crystal & symmetry & method & spin-orbit-corrected formation energy per atom [eV per atom] \\
\hline
UHSCl & R3m & ML-r2SCAN+rVV10 & -1.48 \\
AgTiIrO$_{6}$ & P-31c & ML-r2SCAN+U & -1.39 \\